Estimates for ideal, clean interfaces

| Formula | Theory | Remark | Result |
|---|---|---|---|
| ScNi2(111)/Hf2Ge(101) interface | ML-r2SCAN+rVV10 | - | work of interfacial separation 3.79 J m-2 |
| potassium azide (001)/CuPN2(101) interface | ML-r2SCAN+rVV10 | - | work of interfacial separation 0.67 J m-2 |
| ruthenium(10-11)/magnesium sulfide (100) interface | ML-r2SCAN+rVV10 | this method failed a lab check: work of separation | work of interfacial separation 1.75 J m-2 |
| Fm-3m NaBr(110) on I-43d Sc4C3(110) | ML-r2SCAN+rVV10 | - | work of interfacial separation 1.13 J m-2 |
| hafnium disilicide (010)/ditantalum nitride (10-10) interface | ML-r2SCAN+rVV10 | - | work of interfacial separation 5.43 J m-2 |
| P4/mmm TiAl(001) on C2/m As2Te3(100) | ML-r2SCAN+rVV10 | this method failed a lab check: work of separation | work of interfacial separation 3.44 J m-2 |
| Im-3m Ta(110) on P63/mmc Zr2InN(10-10) | ML-r2SCAN+rVV10 | - | work of interfacial separation 2.1 J m-2 |
| TiTc(100)/strontium zinc oxide (001) interface | ML-r2SCAN+rVV10 | this method failed a lab check: work of separation | work of interfacial separation 2.01 J m-2 |
| Co2FeAl(111)/YGe(010) interface | ML-r2SCAN+rVV10 | - | work of interfacial separation 3.16 J m-2 |
| niobium monoboride (010)/Gd2BiO2(001) interface | ML-r2SCAN+rVV10 | - | work of interfacial separation 3.05 J m-2 |
| MgCu2(100)/lanthanum tristannide (110) interface | ML-r2SCAN+rVV10 | - | work of interfacial separation 1.98 J m-2 |
| magnesium(0001)/ZrO2-terminated barium zirconate (001) (cubic perovskite structure) interface | ML-r2SCAN+rVV10 | this method failed a lab check: a work of adhesion's change between two substrates | work of separation (WoS) 0.71 J m-2 |